ML estimates for real and hypothetical materials.

When LuCa2SbO6 [R-3] is calculated with ML-DFT (r2SCAN), the effective mass (holes) is 2.16 m_e.
When K4PbSi2Se6 [C2] is calculated with ML-r2SCAN+rVV10, the enthalpy of formation is -1.07 eV/atom.
When a (101)-oriented surface of CrMgO2 [P2/c] is calculated with ML-DFT (r2SCAN), the ionisation energy is 2.70 eV.
When GaIrRuSr [F-43m] is calculated with ML-DFT (r2SCAN) (remark: without LO-TO splitting), the maximum zone-center phonon frequency (no LO-TO splitting) is 228 cm⁻¹.
When ScAl3 (111)/InP (100) is calculated with ML-r2SCAN+rVV10 (remark: this method failed a lab check), the ideal work of separation is 1.81 J/m².
When Ho3GaO6 [Cmc21] is calculated with ML-r2SCAN+rVV10, without spin-orbit coupling, averaged at 300 K, over all directions, the average hole effective mass is 2.11 m_e.
When barium indium oxide (Ba2In2O5) [Ima2] is calculated with ML-r2SCANh (remark: without LO-TO splitting), the maximum zone-center phonon frequency (no LO-TO splitting) is 660 cm⁻¹.
We ran ML-r2SCAN+rVV10 on the Rh (001)–W-ended W2B (001) interface (remark: this method failed a lab check) and found that its ideal work of separation is 6.38 J/m².
When amorphous tantalum boron oxide (B/(Ta+B) = 0.15) is calculated with ML-r2SCAN+rVV10 (remark: a learned potential made the glass), the formation energy per atom (E_form) is -2.95 eV/atom.
We ran ML-RPBE on a (100)-oriented surface of MnLi2Ge [I4/mmm] and found that its E_ad of C using RPBE is 3.02 eV.
We ran ML-r2SCAN+rVV10 with HSE06 band edges on an In (101) contact to 1L-α-In2Se3 (octahedral In down) (remark: this method failed a lab check) and found that its Schottky barrier Φ_n is -0.55 eV.
We ran ML-DFT (r2SCAN) on a film of Yb3Si5 on c-BN (001) and found that its γ_int is 3.73 J/m².
When the Pb (111)–NaTaO3 (010) interface is calculated with ML-r2SCAN+rVV10 with HSE06 band edges, the Schottky barrier Φ_n is 0.54 eV.
When VZnAl2 [P4/mmm] is calculated with ML-DFT (r2SCAN), the predicted energy band gap is 0.00 eV.
We ran ML-DFT-PBEsol on ZnNi3Pd2 [P4/mmm] and found that its electron-phonon resistivity at 300 K is 5.3 μΩ cm.
When amorphous Mo–N (88 at.% Mo and 12 at.% N) is calculated with ML-DFT (r2SCAN) (remark: a learned potential made the glass), the formation energy per atom (E_form) is 0.17 eV/atom.
When the V_Te[0] defect in Dy4SnTe3 [Pm-3m] (Te-rich) is calculated with ML-r2SCAN+rVV10, the defect formation energy is 4.32 eV.
We ran ML-DFT (r2SCAN) on Cu2Co2CaGe [P-3m1] and found that its electron-phonon resistivity at 300 K is 19.8 μΩ cm.
We ran ML-r2SCAN+rVV10 with HSE06 band edges on Pb2ZrTiO6 (100) [perovskite (110)] on a NaF (100) substrate and found that its valence band offset E_v(film) − E_v(substrate) is 3.74 eV.
We ran ML-RPBE on the (0001) surface of Tb2Mn3Ga [R-3m] and found that its E_ad of N using RPBE is -1.69 eV.
We ran ML-DFT (r2SCAN) on amorphous tantalum titanium oxide (Ti/(Ta+Ti) = 0.32) (remark: a learned potential made the glass) and found that its static k value is 21.8.
We ran ML-DFT (r2SCAN) on amorphous Ga/In-doped SnO2 (14 cation % Ga and 10 cation % In) (remark: a learned potential made the glass) and found that its static k value is 14.5.
When an amorphous SiO2–HfO2 dielectric stack incorporating a layer of Th–Ga–O with cation fractions of 75% Th and 25% Ga is calculated with ML-DFT (r2SCAN) (remark: a learned potential made the glass; this method failed a lab check; the HfO2 is largely crystalline), the ΔV_th is -0.291 V.
We ran ML-DFT (r2SCAN) on Al4GeC4 [P6_3mc] and found that its K_0 is 173 GPa.